Ge-Hf-Bi-O glass (cation ratio Ge:Hf:Bi = 43:39:18) by ML-r²SCAN+rVV10 (remark: a learned potential made the glass) → E_form -2.46 eV/atom
glassy Fe-Zr-Co (27 at.% Zr and 20 at.% Co, balance Fe) by ML-DFT (r2SCAN) (remark: a learned potential made the glass) → E_form 0.01 eV/atom
Al-Si-La-O glass (cation ratio Al:Si:La = 46:34:20) by ML-r²SCAN+rVV10 (remark: a learned potential made the glass) → E_form -3.26 eV/atom
amorphous Cu82Ni8Zr10 by ML-DFT (r2SCAN) (remark: a learned potential made the glass) → E_form 0.00 eV/atom
Si21.5Zr13.2O57.5N7.8 glass by ML-r²SCAN+rVV10 (remark: a learned potential made the glass) → E_form -2.93 eV/atom
Si0.831B0.169:H glass (41 at.% H, mass density 1.798 g cm⁻³) by ML-r²SCAN+rVV10 (remark: a learned potential made the glass) → E_form 0.17 eV/atom
Te-Si-Se-In glass (32 at.% Si, 25 at.% Se and 4 at.% In, balance Te) by ML-r²SCAN+rVV10 (remark: a learned potential made the glass) → E_form -0.15 eV/atom
amorphous Co59H41 at 1.688 g/cm³ by ML-r²SCAN+rVV10 (remark: a learned potential made the glass) → E_form 0.19 eV/atom
amorphous B oxynitride with 40% N by ML-r²SCAN+rVV10 (remark: a learned potential made the glass) → E_form -1.81 eV/atom
amorphous Sb17In7Se76 by ML-r²SCAN+rVV10 (remark: a learned potential made the glass) → E_form -0.12 eV/atom
La-Hf-Bi-O glass (cation ratio La:Hf:Bi = 55:41:4) by ML-r²SCAN+rVV10 (remark: a learned potential made the glass) → E_form -3.66 eV/atom
glassy Co-Ti-B (26 at.% Ti and 12 at.% B, balance Co) by ML-DFT (r2SCAN) (remark: a learned potential made the glass) → E_form -0.13 eV/atom
amorphous B30Ge24In34H12 at 2.419 g/cm³ by ML-r²SCAN+rVV10 (remark: a learned potential made the glass) → E_form 0.21 eV/atom
Lu-Ta-Se glass (28 at.% Ta and 14 at.% Se, balance Lu) by ML-r²SCAN+rVV10 (remark: a learned potential made the glass) → E_form -0.38 eV/atom
In-Mg-Sn-Zn-O glass (cation ratio In:Mg:Sn:Zn = 52:25:16:7) by ML-r²SCAN+rVV10 (remark: a learned potential made the glass) → E_form -1.99 eV/atom
Zn-Ge-O glass (cation ratio Zn:Ge = 87:13) by ML-r²SCAN+rVV10 (remark: a learned potential made the glass) → E_form -1.59 eV/atom